TlHoTe2 [R-3m], (0001) surface by ML-r2SCAN+rVV10 (remark: 4f levels left out) → ionisation energy 3.75 eV
monoclinic N2SiSr [P2_1/c, No. 14], substitutional Li impurity at the Sr site by ML-DD-RSH-CAM (remark: further charges may be stable) → (0/−) defect level above the top of the valence band 0.66 eV
Na3PuI6 [Pmna] by ML-r2SCAN+U+rVV10 and HSE06 → static relative permittivity 7.3
CdS0.875Se0.125/InP on InP(001) by ML-HSE06 + SOC (remark: this method failed a lab check) → barrier height for holes going from CdS0.875Se0.125 to InP -0.78 eV
monoclinic F7HfRb3 [Cm, No. 8] by ML-r2SCAN → enthalpy of formation -3.59 eV per atom
hexagonal CdNi2Pd [P6_3/mmc, No. 194], neutral Pd vacancy defect, Pd-rich by ML-r2SCAN → ΔE_f 1.20 eV
SrCu2O2 [I41/amd], (001) surface, from the bulk band edges by ML-HSE06 → ionisation energy 4.35 eV
tetragonal Au2Ge3 [I4/mmm, No. 139], gold–germanium anti-site defect pair, charge: 0 by ML-r2SCAN → energy required to interchange two atoms on nearby lattice sites 0.36 eV
amorphous N49Si32Ca19 oxide by ML-r2SCAN with HSE06's shift (remark: a learned potential made the glass; this method failed a lab check) → predicted Tauc band gap 4.82 eV
monoclinic CrF15In3Y3 [Cm, No. 8] by ML-r2SCAN → effective mass of a hole (m*_h) 8.6 mₑ
orthorhombic C4MnN8Si2Sm2 [Cmce, No. 64], substitutional O impurity at the N site by ML-HSE06 (remark: further charges may be stable; 4f levels left out) → (+/0) defect level above the top of the valence band 2.54 eV
CaTiO3/AgNbO3 heterostructure, pseudomorphic on NdGaO3(001) by an ML model of a dielectric-dependent hybrid + SOC (remark: this method failed a lab check) → barrier height for holes going from CaTiO3 to AgNbO3 -1.00 eV
Li3Sm3Te2O12 [Ia-3d] by ML-r2SCAN → average lattice thermal conductivity κ_L at 300 K without isotope scattering (Boltzmann transport equation, r2SCAN) 6.4 W m-1 K-1
tetragonal HgIrZn2 [I4/mmm, No. 139] by ML-r2SCAN+rVV10 → shear modulus μ 37.7 GPa
NiSi2(111)–single-layer WSSe (Se side down) interface by ML-r2SCAN+rVV10 with HSE06 band edges (remark: this method failed a lab check) → Schottky barrier height for electrons 1.13 eV
Al3Sc(111)/fluorite-type PbF2(111) by ML-r2SCAN+rVV10 with HSE06 band edges → Schottky barrier height for electrons 1.86 eV
PdIn on In2AsP(110) by ML-r2SCAN → interface energy 0.74 J/m²
Ru2B3/SiGe(001) interface by ML-r2SCAN → interface energy 1.11 J/m²
Lu/GaP(110) interface by ML-r2SCAN → interface energy -2.96 J/m²
LaPt on top of a-HfSiO4 by ML-r2SCAN (remark: a learned potential made the glass; this method failed a lab check) → Φ_m,eff 3.75 eV
tetragonal Na2S4SnZn [I-4, No. 82], (100) facet by ML-r2SCAN → ionisation energy 6.30 eV
tetragonal As4BeSn2Zn [I-42m, No. 121], substitutional Ga impurity at the Sn site by an ML model of the study of a defect (r2SCAN, against HSE06's band edges) (remark: further charges may be stable) → defect formation energy E_f (E_F at midgap, most favorable chemical potentials) -0.03 eV
tetragonal GePt9Sn2 [P4/mmm, No. 123] by ML-r2SCAN → plasma energy 1.99 eV
a-Si2Y2O7/GaN heterojunction by ML-r2SCAN with hybrid band edges (remark: a learned potential made the glass; this method failed a lab check) → barrier height for electrons going from GaN to Si2Y2O7 2.76 eV